Properties predicted by machine learning

* ordered Zr0.5Ti2.5Co2 [P4/mmm, #123]: ML-DFT-r2SCAN elastic constant (C12) 82 GPa